Q: What does ML-r2SCAN give for La3Ni8Au (R3m)?
A: The 550 nm reflectance is 55 %.

Q: What does ML-r²SCAN+rVV10 and r²SCAN give for CdBeS$_2$ (Pna2$_1$)?
A: The largest energy harvesting figure of merit e$_{31}$,f²/ε is 1.0 GPa.